Approximate values from a learned model for materials that may not exist (not simulated directly):

| crystal | symmetry | method | result |
|---|---|---|---|
| Ti6BC3(20-1) | P21/m | an ML model of the study of adsorption in HSE06 (starting from r2SCAN+rVV10's structures) | ΔE_H* (HSE06) -1.4 eV |
| Ti8Sn3P2N3 | P-3m1 | ML-DFT (r2SCAN) | E_form -1.2 eV atom⁻¹ |